Machine-learning estimates, not calculations

- Fm-3m TbAs(100)/P63/mmc InGaO3(11-20): ML-estimated r²SCAN+rVV10 (remark: this method failed a lab check: work of separation) ideal work of separation 1.79 J/m²
- film of RuAl(110) on SrMoO3(110): ML-estimated r²SCAN+rVV10 (remark: this method has passed no lab check, and failed one on pairs that react) ideal work of separation 2.09 J/m²
- Im-3m Ir3Ge7(100)/Fm-3m ScSe(100): ML-estimated r²SCAN+rVV10 ideal work of separation 1.73 J/m²
- P6/mmm CoSn(10-10)/P-3m1 Er2O2Se(0001): ML-estimated r²SCAN+rVV10 (remark: this method failed a lab check: work of separation) ideal work of separation 1.15 J/m²
- Na(110) on TiAl-ended Ti3AlN(001) (antiperovskite structure): ML-estimated r²SCAN+rVV10 (remark: this method has passed no lab check, and failed one on pairs that react) ideal work of separation 1.04 J/m²
- R-3c GaF3(10-14) on Pnma ThS2(011): ML-estimated r²SCAN+rVV10 ideal work of separation 1.64 J/m²
- I41md NbAs(001)/F-43m LiZnN(100): ML-estimated r²SCAN+rVV10 (remark: this method failed a lab check: work of separation) ideal work of separation 2.61 J/m²
- Fd-3m LaMg2(100) on P63/mmc Na3Sb(0001): ML-estimated r²SCAN+rVV10 (remark: this method failed a lab check: work of separation) ideal work of separation 0.87 J/m²